Estimated by a model fitted to DFT

surrogate r2SCAN+rVV10 predicts that Hf2N2S(0001) with a Ba2NF(01-12) overlayer has a work of separation W_sep of 0.54 J m-2. surrogate r2SCAN+rVV10 gives AlTi4N3(0001) with a Ti2GaN(10-11) overlayer a work of separation W_sep of 4.19 J m-2. surrogate r2SCAN+rVV10 gives CaS(100) with a CoSi(100) overlayer (remark: this method failed a lab check: work of separation) a work of separation W_sep of 0.84 J m-2. surrogate r2SCAN+rVV10 predicts that P63mc ZnO(10-10) on I-42d CdGeAs2(100) has a work of separation W_sep of 1.04 J m-2. surrogate r2SCAN+rVV10 gives P-6m2 WC(11-20) on R-3m B13C2(01-12) a work of separation W_sep of 5.32 J m-2. surrogate r2SCAN+rVV10 predicts that Cs2TeCl6(100) with a CaHCl(001) overlayer has a work of separation W_sep of 0.15 J m-2. surrogate r2SCAN+rVV10 predicts that Ga(001) with a TiAl(101) overlayer has a work of separation W_sep of 2.59 J m-2. surrogate r2SCAN+rVV10 gives Pmmn Ag3Sn(001) on R-3m LiRhO2(10-14) (remark: this method failed a lab check: work of separation) a work of separation W_sep of 1.49 J m-2.